monoclinic sodium magnesium telluride (Na₂Mg₃Te₄) [Cm, no. 8] by ML-r2SCAN+rVV10 => static dielectric constant 10
monoclinic Rb₄Ba₁₃Sb₈P₁₄ [P2₁, no. 4] by ML-r²SCAN => static dielectric constant 16
hexagonal SrSnGe₃O₉ [P6̄c2, no. 188] by ML-r2SCANh => static dielectric constant 8
monoclinic Ba₄LaNb₂BiO₁₂ [C2/m, no. 12] by ML-r²SCAN => static dielectric constant 73
orthorhombic NaVP₂S₆ [Fdd2, no. 43] by ML-r2SCANh => static dielectric constant 8
K9Li2Cu6Ag3OsO18 [P-1] by ML-r2SCAN and HSE06 => static dielectric constant 8
monoclinic barium titanium oxide (Ba₂Ti₃O₈) [C2/m, no. 12] by ML-r²SCAN => static dielectric constant 55
tetragonal Sr₅La₄Pr₆Zn₅Te₁₀O₁₅ [I4₁/a, no. 88] by ML-r²SCAN => static dielectric constant 20
NaFe(CO3)2 [R-3] by ML-r2SCAN+U, with HSE06's ε∞ => static dielectric constant 8
trigonal Sr₃Se₂S [P3̄m1, no. 164] by ML-r2SCAN and r2SCAN+rVV10 => static dielectric constant 10
Bi2PoSe2 [R3m] by ML-r2SCAN+rVV10 => static dielectric constant 77
orthorhombic rubidium titanium arsenide (Rb₂TiAs₂) [Ibam, no. 72] by ML-r2SCAN+rVV10 => static dielectric constant 14
triclinic lithium nickel tin fluoride (Li₂NiSnF₈) [P1̄, no. 2] by ML-r²SCAN => static dielectric constant 5.7
rhombohedral potassium beryllium phosphate (KBePO₄) [R3̄m, no. 166] by ML-r²SCAN => static dielectric constant 6.1
rhombohedral rubidium cerium selenide (RbCeSe₂) [R3̄m, no. 166] by ML-r2SCAN and r2SCAN+rVV10 => static dielectric constant 11
monoclinic titanium silver strontium fluoride (TiAg₂SrF₈) [P2/m, no. 10] by ML-r²SCAN => static dielectric constant 11
rhombohedral rubidium calcium manganese fluoride (Rb₈Ca₆Mn₁₅F₅₀) [R3̄m, no. 166] by ML-r2SCAN+U+rVV10 and HSE06 => static dielectric constant 8
monoclinic hafnium tin fluoride (HfSn₂F₈) [C2/m, no. 12] by ML-r2SCAN and r2SCAN+rVV10 => static dielectric constant 13
triclinic AuO(OH) [P1̄, no. 2] by ML-r²SCAN => static dielectric constant 7
BaLuAgTe3 [Cmcm] by ML-r2SCAN and r2SCAN+rVV10 => static dielectric constant 16
Li6InCl8 [Fm-3m] by ML-r2SCAN+U and HSE06 => static dielectric constant 13
Fe4(PO4)3 [Cc] by ML-r2SCAN+U and HSE06 => static dielectric constant 11
monoclinic lithium lanthanum oxide (LiLaO₂) [P2₁/c, no. 14] by ML-r²SCAN => static dielectric constant 23
monoclinic manganese indium bismuth selenide (MnIn₃BiSe₇) [P2₁, no. 4] by ML-r2SCAN and r2SCAN+rVV10 => static dielectric constant 15